Machine-learning estimates, not calculations

Interstitial F next to interstitial Mn in silicon was studied in ML-predicted HSE06, where its binding energy (positive if they attract) (Fermi level at mid-gap) equals 0.87 eV. The K_Hf-O_i complex in monoclinic HfO2 (P21/c) was studied in ML-estimated HSE06, where its neutral complex dissociation energy equals 1.72 eV. Within surrogate HSE06, substitutional O on the C sublattice next to an extra, interstitial Mn atom in 4H-SiC is found to have a binding energy (positive if they attract) (between neutral defects) of 1.75 eV. Within estimated HSE06, Mg substituting for In paired with Si in place of one In atom in In0.5Ga0.5As, with In and Ga in alternate (001) planes (the real alloy is mostly random) is found to have a binding energy (positive if they attract) (Mg_In(-1) + Si_In(+1) → Mg_In–Si_In(0)) of 0.27 eV. Within surrogate HSE06, the As_Zr-Hf_Zr pair in HfZrO4 (Pc) (an ordered alloy) is found to have an energy gain upon As_Zr(-3) + Hf_Zr(0) → As_Zr–Hf_Zr(-3) of 0.24 eV. A complex of a C atom at an interstitial site and a Ga_i interstitial in monoclinic Ga2O3 was studied in ML-HSE06 (remark: shallow levels aren't counted), where its energy of the +3/+1 transition above the valence band top equals 3.37 eV. Within ML-predicted HSE06, Ca on Y's site next to Se on O's site in cubic Y2O3 (remark: shallow levels aren't counted) is found to have a transition level above valence band (+1/0) of 1.75 eV. Within ML-HSE06, C migration by the vacancy mechanism in ZrSiO4 (I41/amd) (zircon-type, on O's site, paired with a vacancy of O, charge -2) is found to have a migration barrier of 3.96 eV. The Cd_Al-Si_Al pair in alpha-Al2O3 (R-3c) was studied in surrogate HSE06, where its binding energy (positive if they attract) (between neutral defects) equals 7.27 eV. Within ML-estimated HSE06, the In_Mo-V_Mo complex in bulk 2H-MoS2 is found to have a binding energy (positive if they attract) (Fermi level at the valence band's top) of 1.02 eV. Within ML-HSE06, a single Na atom replacing La in the first coordination shell of a single Si atom replacing La in hexagonal La2O3 (P-3m1) is found to have a binding energy with the Fermi level at the conduction band's bottom of 0.1 eV. The H interstitial carrying total charge -1 in GeO2 (P3121) (α-quartz) was studied in estimated r2SCAN, where its kinetic barrier to long-range diffusion equals 0.59 eV.